Properties predicted by machine learning for real and hypothetical materials

Sr10La5Al3Ag12 (001) surface [P21, monoclinic] | ML-r²SCAN | surface energy γ 0.6 J/m^2
In-doped Ru at 550 K | ML-r²SCAN | Gibbs free energy of grain boundary segregation -0.7 eV